# Machine-learning estimates (not simulated directly)

ML-r2SCAN+rVV10 with HSE06 band edges run on C2/m PaOBr3(10-1)/P3121 Se(10-10) finished: CBM of PaOBr3 relative to Se = -0.54 eV
ML-r2SCAN+rVV10 run on PtAuSe4 (C2/m) finished: spin-orbit-corrected cohesive energy E_coh = 3.53 eV/atom